Estimates from a network trained on simulations (not calculations)

* tetragonal Nb3Al2 in I4/mmm: ML-r2SCAN bulk modulus 154 GPa
* hexagonal GeCO4 in P63cm: ML-r2SCAN+rVV10 bulk modulus 42.4 GPa
* monoclinic Th2HfSbON5 in Pc: ML-r2SCAN bulk modulus 189 GPa
* CaUMo4O16 in P2/c: ML-r2SCAN bulk modulus 37.8 GPa